These calculated values have been blurred a little, so none is exact

hexagonal WSe2 (P6_3/mmc, #194), selenium-vacancy-assisted migration of selenium-site oxygen, bulk 2H, neutral | approximate r2SCAN | ΔEm for migration in the (0 0 1) plane: 3.57 eV
rhombohedral Al2O3 (R-3c, #167), copper diffusing interstitially, corundum, +1 charge state | approximate HSE06 | ΔEm for migration in the (0 0 1) plane: 1.56 eV